# A fitted model's guesses for known or invented materials

CuPd(110) on PbWO4(001) (scheelite structure) by ML-r²SCAN+rVV10 (remark: this method failed a lab check) → work of separation 0.84 J/m²
AlNbO4 (Pmmm) by ML-r²SCAN, quasi-harmonic to first order → mean linear thermal expansion at 300 K by r2SCAN 5.9 10⁻⁶/K